Crystal & Method & Remark & Schottky barrier Φ$_{n}$ [eV] \\
\hline
trigonal Ti$_{6}$O (0001) deposited on hexagonal Si$_{3}$N$_{4}$ (0001) & ML-r2SCAN+rVV10 with HSE06 band edges & this method failed a lab check & 3.53 \\